Machine-learning estimates, not calculations

At the ML-r2SCAN+rVV10 level, Nb<sub>2</sub>Se (001) on a cubic HfO<sub>2</sub> (111) substrate (remark: this method failed a lab check: work of separation) shows a work of separation of 0.87 J/m².
According to ML-r2SCAN+rVV10, I4/mmm In(110) on Fm-3m NiSi2(111) has a work of separation of 1.41 J/m².
At the ML-r2SCAN+rVV10 level, TiAl (001) on a Mo<sub>2</sub>GaC (10-12) substrate shows a work of separation of 5 J/m².
At the ML-r2SCAN+rVV10 level, FePt (101) on an Ag<sub>2</sub>O (110) substrate (remark: this method failed a lab check: work of separation) shows a work of separation of 2.32 J/m².